These calculated values have been blurred a little, so none is exact.

Note on N on O's site next to Si on Hf's site in HfO2 (Pca21) (remark: some electrons of N_O–Si_Hf(-3) may be the host's own; N_O–Si_Hf(-6) may not be converged; some electrons of N_O–Si_Hf(-6) may be the host's own): (−3/−6) CTL above the VBM with approximate hybrid DFT (HSE06) is 5.95 eV.
With the approximate hybrid DFT (HSE06) functional, the (+1/0) CTL above the VBM for the Ge-C pair ($\mathrm{Ge_{Ga}}$–$\mathrm{C_{N}}$) in alpha-gallium(III) nitride works out to 0.1 eV.
We consider the Si-Si pair ($\mathrm{Si_{Al}}$–$\mathrm{Si_{Al}}$) in alpha-aluminium oxide, for which the approximate hybrid DFT (HSE06) (+2/−2) CTL above the VBM is about 6.37 eV.
Entry for the Ta-C pair ($\mathrm{Ta_{Hf}}$–$\mathrm{C_{O}}$) in m-hafnium dioxide: approximate hybrid DFT (HSE06) (+3/+2) CTL above the VBM = 2.73 eV.
What does approximate PBE0 give for the (0/−2) CTL above the VBM of La on Zr's site next to interstitial H in HfZrO4 (Pc, an ordered alloy)? about 4.63 eV.
Property: (+1/0) CTL above the VBM; system: N on O's site next to interstitial F in α-quartz SiO2 (P3221) (remark: N_O–F_i can rearrange into a lower defect); approximate PBE0 value: about 2.3 eV.
